Calculated results with some random noise added

We ran approximate HSE06 on the O vacancy and a vacant O site side by side in rock-salt MgO and found that its defect-pair binding energy for v_O(+2) + v_O(+2) → v_O–v_O(+4) is -1.52 eV.

When Sr on Zr's site next to interstitial F in monoclinic ZrO2 [P21/c] is calculated with approximate HSE06 (remark: Sr_Zr–F_i(0) can rearrange into a lower defect; the host may rearrange around Sr_Zr–F_i(0); Sr_Zr–F_i can rearrange into a lower defect; the host may rearrange around Sr_Zr(0); the host may rearrange around F_i(0); F_i can rearrange into a lower defect), the binding energy of the 0 complex is 1.52 eV.

When a single P atom replacing In paired with Si substituting for In at nearest-neighbour distance in zinc-blende InP [F-43m] is calculated with approximate HSE06, the fixed-charge binding energy for P_In(0) + Si_In(+1) → P_In–Si_In(+1) is 1.29 eV.

We ran approximate HSE06 on a nearest-neighbor pair of interstitial H and C at an Al site in α-Al2O3 (remark: C_Al–H_i(-2) has rearranged away from the named sites; the host may rearrange around C_Al–H_i(-3)) and found that its -2/-3 ionization level above the VBM is 6.67 eV.

We ran approximate r2SCAN on F on interstitial sites in rock-salt ZrN and found that its migration barrier (in all three dimensions) is 1.82 eV.

When substitutional boron on the nitrogen sublattice in h-BN [P63/mmc] is calculated with approximate HSE06 (remark: B_N(+1) may not be converged), the thermodynamic charge transition level (+1/0) from the valence band is -0.06 eV.

When interstitial Ga in monoclinic Ga2O3 is calculated with approximate HSE06, the transition level below conduction band (+3/+1) is 0.8 eV.

We ran approximate HSE06 on Pt in interstitial configuration, q = 0 in GaP [F-43m] (zinc-blende) and found that its diffusion barrier (in all three dimensions) is 0.47 eV.

When one Cl atom in place of a host Te atom directly beside H at an interstitial site in zinc-blende ZnTe is calculated with approximate HSE06, the binding energy with pair and constituents neutral is 2.59 eV.

When phosphorus replacing a carbon atom paired with tin at a carbon site in diamond (C) is calculated with approximate HSE06, the neutral complex dissociation energy is -2.59 eV.

When the C vacancy in the first coordination shell of a vacant C site in 4H-SiC [P63mc] is calculated with approximate HSE06, the binding energy (Fermi level at the conduction band's bottom) is 0.91 eV.

We ran approximate HSE06 on the nearest-neighbour configuration of the Ti_Hf substitutional defect and one La atom in place of a host Zr atom in Hf0.5Zr0.5O2 in hafnia's polar orthorhombic form, with Hf and Zr in alternate (001) planes (remark: the host may rearrange around La_Zr–Ti_Hf(+1)) and found that its E(+1/0) − E_VBM is 0.79 eV.

We ran approximate HSE06 on a Sn_In substitution next to a zinc atom occupying a gallium site in crystalline InGaZnO4, with Ga and Zn ordered in rows and found that its neutral-state association energy is 2.47 eV.

When Be on Ga's site next to a vacancy of As in CuAu-I ordered InGaAs2 [P-4m2] (an ordered alloy) is calculated with approximate HSE06, the Fermi-level-dependent binding energy at mid-gap is 0.63 eV.

When the Cu_Ga-H_i pair in zinc-blende GaAs is calculated with approximate HSE06, the complex binding energy for total charge 0 is 1.09 eV.

We ran approximate HSE06 on the O_i defect adjacent to C at a site normally held by N in β-Si3N4 [P63/m] and found that its 0/-1 level relative to the VBM is 1.63 eV.